monoclinic Y4InNi3C4 (Cm) was studied in ML-r2SCAN meta-GGA, where its bulk resistivity at room temperature equals 50 μΩ-cm. Within ML-r2SCAN meta-GGA, trigonal VHfO2 (P-3m1) is found to have a bulk modulus B of 191 GPa. monoclinic La15YO24 (C2) was studied in ML-r2SCAN meta-GGA, where its electron band mass equals 0.69 m0. Within ML-HSE06 with spin–orbit coupling, the GaAs/In0.1875Al0.375Ga0.4375As heterojunction, pseudomorphic on GaAs0.1875P0.8125(001) (remark: this method failed a lab check) is found to have an E_v(GaAs) - E_v(In0.1875Al0.375Ga0.4375As) of 0.13 eV. trigonal Sr3Te2S (P-3m1) was studied in ML-r2SCAN and r2SCAN+rVV10, where its electronic dielectric constant equals 5.07. the Zn0.9Ti0.1O1.1–GaN interface was studied in ML-r2SCAN with hybrid band edges (remark: a learned potential made the glass; this method failed a lab check), where its conduction band offset (Zn0.9Ti0.1O1.1 relative to GaN) equals -0.38 eV. Within ML-r2SCAN meta-GGA, rhombohedral Ba3ErRhS6 (R-3c) is found to have a total (electronic + ionic) dielectric constant of 13.9. Within ML-r2SCAN meta-GGA, the (111) surface of Fe2Co3Ga (Cmmm) is found to have a r2SCAN-calculated adsorption energy E_ads for CH3 of 0.21 eV. monoclinic Na2CaNpCl8 (P2/m) was studied in ML-HSE06 hybrid DFT, where its predicted bandgap energy equals 3.14 eV. Within an ML model of a dielectric-dependent hybrid with spin–orbit coupling, the β-Al1.5In0.5O3/β-Al0.5In0.25Ga1.25O3 heterojunction, pseudomorphic on β-Al0.25In0.25Ga1.5O3(001) (remark: this method failed a lab check) is found to have an E_c(β-Al0.5In0.25Ga1.25O3) - E_c(β-Al1.5In0.5O3) of -0.61 eV. Within ML-r2SCAN meta-GGA, rhombohedral Cd4Ga6O12S (R-3m) is found to have a m_h* of 6.3 m0. Co(0001) on Mg-ended KMgF3(001) (cubic perovskite structure) was studied in ML-r2SCAN+rVV10 with HSE06 band edges, where its n-type barrier height equals 4.77 eV. the AlAs0.3125Sb0.6875/In0.5625Al0.4375As0.625P0.375 heterojunction, pseudomorphic on InP(001) was studied in ML-HSE06 with spin–orbit coupling (remark: this method failed a lab check), where its E_c(In0.5625Al0.4375As0.625P0.375) - E_c(AlAs0.3125Sb0.6875) equals -0.31 eV. monoclinic Y2P4O13 (C2/c) was studied in ML-r2SCAN meta-GGA, where its average linear thermal expansion coefficient at room temperature equals 5.1 10⁻⁶/K. the triclinic Nb4SnB3 (101) surface (P1) was studied in ML-RPBE, where its E_ad of N using RPBE equals -1.59 eV. Within ML-HSE06 hybrid DFT, Br on Se's site in MgSe (P63mc) (remark: further charges may be stable) is found to have an ε(+1/0) − E_v of 3.64 eV.